# Machine-learning estimates for possibly hypothetical materials (not simulated directly)

Calculations on hexagonal NdCuGa in P63/mmc, hexagonal with ML-DFT-r2SCAN yield a λ × ρ0 of 13.4 ×10⁻¹⁶ Ω m².

Calculations on orthorhombic Mg4Cd9HgS14 in Cmmm, orthorhombic with ML-r2SCAN+rVV10 yield a Pugh ratio (K/G) of 2.35.

With ML-DFT-r2SCAN, we obtain for hexagonal Mg3SiS5 in P63mc, hexagonal (T = 300 K) a median lifetime of heat-carrying phonons of 5.6 ps.

Calculations on orthorhombic HgGa4As4Se in Ibca, orthorhombic (T = 300 K) with ML-r2SCAN+rVV10 yield a phonon frequency below which 90% of the heat is carried of 129 cm⁻¹.

With ML-DFT-r2SCAN, we obtain for orthorhombic ScHf2Pt3SnGeBi in Imm2, orthorhombic a net spin moment of 0.000 Bohr magnetons per atom.

Calculations on monoclinic Fe2IrGe2 in C2/m, monoclinic with ML-DFT-r2SCAN yield a cohesion energy calculated with SO coupling of 4.70 eV per atom.

Calculations on tetragonal Rh3P2 in P-4m2, tetragonal with ML-DFT-r2SCAN yield a cohesive energy of the solid of 5.39 eV per atom.

Calculations on hexagonal BiTi4N3 in P63/mmc, hexagonal with ML-DFT-r2SCAN yield a fraction of incident sunlight absorbed by an opaque specimen of 32.7 %.